Estimates for ideal, clean interfaces

NiAl(110)/PtSi(210) interface
functional: ML-r2SCAN+rVV10
remark: this method has passed no lab check, and failed one on pairs that react
interfacial work of separation: 2.5 J/m^2

Pm-3m ScPt(110) on P4/nmm LiOH(001)
functional: ML-r2SCAN+rVV10
remark: this method failed a lab check: work of separation
interfacial work of separation: 0.85 J/m^2

Pnnm In4Se3(010) on Pm-3m ScF3(100)
functional: ML-r2SCAN+rVV10
interfacial work of separation: 0.27 J/m^2

P-3m1 TiS2(0001) covered by Fmmm Cs2P3(001)
functional: ML-r2SCAN+rVV10
interfacial work of separation: 0.4 J/m^2

P-3m1 Nd2O2Se(0001) covered by P63/mmc Ta4AlC3(0001)
functional: ML-r2SCAN+rVV10
remark: this method failed a lab check: work of separation
interfacial work of separation: 1.92 J/m^2

F-43m ZnTe(111)A covered by Fm-3m Cu(111)
functional: ML-r2SCAN+rVV10
remark: this method failed a lab check: work of separation
interfacial work of separation: 1.14 J/m^2

P6/mmm LaGa2(10-12) on P4/mmm CoPt(001)
functional: ML-r2SCAN+rVV10
interfacial work of separation: 3.21 J/m^2

Pm-3m LaMg(111) covered by P-6m2 MoC(10-10)
functional: ML-r2SCAN+rVV10
interfacial work of separation: 3.18 J/m^2

Fm-3m Ir(100) covered by C2/m Nb6C5(11-1)
functional: ML-r2SCAN+rVV10
interfacial work of separation: 4.51 J/m^2

Pm-3m TmAu(111) on Pm-3m YPt3(110)
functional: ML-r2SCAN+rVV10
interfacial work of separation: 4.2 J/m^2

Pm-3m BaSnO3(100) covered by R3m NiS(10-11)
functional: ML-r2SCAN+rVV10
remark: this method failed a lab check: work of separation
interfacial work of separation: 0.96 J/m^2

I-42d CaGeN2(100) covered by R-3c NaNO3(10-14)
functional: ML-r2SCAN+rVV10
interfacial work of separation: 0.77 J/m^2